These calculated values have been blurred a little, so none is exact

An empty C lattice site and a single C vacancy on neighbouring sites in 4H-SiC was studied in approximate HSE06, where its ε(+4/+3) above the valence band maximum equals 0.37 eV. Within approximate HSE06, the O vacancy in polar orthorhombic HfO2 is found to have a ε(-1/-2) referenced to the valence band edge of 5.49 eV. Within approximate HSE06, the C_O-Si_Al complex in α-Al2O3 is found to have a ε(+1/0) above the valence band maximum of 3.42 eV. A complex of Y occupying one Zr site and Mg occupying one Zr site at nearest-neighbour separation in monoclinic ZrO2 (P21/c) was studied in approximate HSE06, where its pair binding energy (Mg_Zr(0) + Y_Zr(-1) → Mg_Zr–Y_Zr(-1)) equals 0.51 eV. Ge in place of one Ga atom next to a vacant O site in beta-Ga2O3 (C2/m) was studied in approximate HSE06 (remark: Ge_Ga–v_O(+3) has rearranged away from the named sites), where its (+3/+1) level measured from the valence band maximum equals 2.61 eV.